Estimated by a model fitted to DFT

According to surrogate hybrid DFT (HSE06), the I–Ca complex (I_O–Ca_Hf) in o-hafnium dioxide in Pca21 (remark: shallow levels aren't counted) has a charge-state transition level (4+/3+) referenced to the VBM of 0.32 eV.